# Machine-learning estimates for materials that may not exist (not simulated directly)

ML-r²SCAN+U run on NiSn2F6 [C2/c] finished: gap slope with pressure = -73 meV/GPa
ML-r2SCAN run on Ca1 F6 Ir1 [R-3, No. 148] finished: gap slope with pressure = -20 meV/GPa
ML-r²SCAN+rVV10 run on As1 Ba3 Ca3 N3 [Pnnm, No. 58] finished: gap slope with pressure = -6 meV/GPa
ML-r2SCAN run on B1 Hg2 K1 Se4 [C2, No. 5] finished: gap slope with pressure = -78 meV/GPa
ML-r2SCAN run on Al2 As6 K2 Li1 Na9 [P1, No. 1] finished: gap slope with pressure = 126 meV/GPa
ML-r²SCAN+rVV10 run on Bi2 Pb1 S4 [C2/m, No. 12] finished: gap slope with pressure = -67 meV/GPa
ML-r2SCAN run on Na2 O7 P2 Sr1 [P-1, No. 2] finished: gap slope with pressure = 85 meV/GPa
ML-r2SCAN run on BeSiSbP [Cc] finished: gap slope with pressure = -25 meV/GPa
ML-r²SCAN+rVV10 run on S4 Se4 Si1 Sn2 [Pnnm, No. 58] finished: gap slope with pressure = -116 meV/GPa
ML-r2SCAN run on Al1 Hg2 S8 V2 [Imm2, No. 44] finished: gap slope with pressure = -18 meV/GPa
ML-r2SCAN run on Bi3 La2 O9 Sc1 [P312, No. 149] finished: gap slope with pressure = -23 meV/GPa
ML-r2SCAN run on Cr5 Na1 S8 [C2/m, No. 12] finished: gap slope with pressure = -26 meV/GPa